Every entry in this file is a machine-learned estimate of what the listed functional would return, not a calculated or measured result. Some random noise has been added.

This section concerns an extra sodium atom between lattice sites sitting between the La film and the Ge(111) surface (remark: an idealized interface), whose segregation energy (energy change on moving the dopant from inside the semiconductor to its most stable interface site) in estimated r2SCAN meta-GGA is -1.06 eV.
Estimated r2SCAN meta-GGA puts the dopant segregation energy for LuSi on SiGe(100) with substitutional carbon at the interface (remark: an idealized interface) at 0.2 eV.
Checked the estimated r2SCAN meta-GGA best-site segregation energy for a single palladium interstitial at the interface of Ge(100) with an overlayer of Ru (remark: an idealized interface) and got about -1.9 eV.
We consider the NbB$_{2}$/Si(110) heterointerface hosting a substitutional germanium atom (remark: an idealized interface), for which the estimated r2SCAN meta-GGA best-site segregation energy (interface minus semiconductor interior) is 0.0 eV.
